Estimates, from a fitted model

# ML-estimated forbidden gap [electron volts]; ML-estimated Debye temperature θ_D [K]
CsErHgSe3 is 2.47, 151
Cs2CdCl3.6Br0.4 is 4.74, 143
K2Ni6O9Rb4 is 1.92, 257
KSb0.1Nb0.9TeO6 is 3.20, 361
Ni0.85Co0.15BiO3 is 1.53, 335
EuGeTe3 is 0.76, 157
Na2CuS2O6 is 2.99, 341
LaCd0.2Zn2.8P3 is 0.46, 337
BaLa2Te4 is 1.48, 175
Ag0.94Au0.06InTe2 is 0.96, 157
Zn0.88Mn0.12Ga2Se4 is 2.41, 254
K2CdTe4Sn is 1.35, 143
Mn3SiSO8 is 5.16, 460
P4/nmm EuOF is 3.54, 356
Bi2CCl2 is 1.21, 141
Co0.2Os0.8N2 is 0.71, 504
As2Se5 is 1.80, 159
NaAgAs2S4 is 2.22, 203
K2Ag0.6Ga3Cu0.4Se6 is 1.78, 201
Al(BrO3)3 is 5.26, 287
Pnma BaPrRbS3 is 3.39, 234
BaAl4O7 is 6.24, 519
Ir5.4Pt0.6In32S21 is 1.38, 221
Ba3Sb5Cl3O9 is 3.53, 218
F-43m SnS0.2Te0.8 is 0.32, 191
MgBi2O4 is 2.84, 273
BeAg2Si0.99Ge0.01Te4 is 1.73, 190
I41/amd NaTbO2 is 5.59, 433
K3Co2Sb0.94V0.06O6 is 2.23, 333
NaY7Si5O21 is 7.02, 557
Ga2Mn2O7 is 2.04, 595
NaLaMo2O8 is 3.93, 335